Estimated by a model fitted to DFT

- BaHCl(101) deposited on RuSe2(100): estimated r²SCAN+rVV10 W_sep 1.01 J/m2
- Cd(0001)/OsO2(101): estimated r²SCAN+rVV10 (remark: this method has passed no lab check, and failed one on pairs that react) W_sep 1.16 J/m2
- YGe(001) deposited on TiAl3(001): estimated r²SCAN+rVV10 W_sep 2.28 J/m2
- HfMo2(110) deposited on HfB12(110): estimated r²SCAN+rVV10 W_sep 6.68 J/m2